Surrogate-model predictions

ferroelectric orthorhombic hafnia, strontium-on-hafnium substitution adjacent to an aluminum-on-hafnium substitution | estimated HSE06 | binding energy of the complex for Fermi level in the middle of the gap (positive if bound): 0.11 eV
beta-Ga2O3 (C2/m), interstitial Cl next to interstitial Li | ML-predicted HSE06 | binding energy of the complex for (Cl(i)–Li(i))× formed from Cl(i)′ + Li(i)• (positive if bound): 0.9 eV
4H-silicon carbide, phosphorus-on-silicon substitution adjacent to a niobium-on-silicon substitution | ML-predicted HSE06 | binding energy of the complex for neutral defects (positive if bound): 1.21 eV
m-zirconium dioxide, sulfur-on-oxygen substitution adjacent to an iodine-on-oxygen substitution | ML-estimated HSE06 | binding energy of the complex for (I(O)–S(O))• formed from I(O)• + S(O)× (positive if bound): 0.52 eV
diamond cubic Si (Fd-3m), Pd on Si's site next to interstitial N | ML-HSE06 | binding energy of the complex for (Pd(Si)–N(i))• formed from Pd(Si)× + N(i)• (positive if bound): 1.28 eV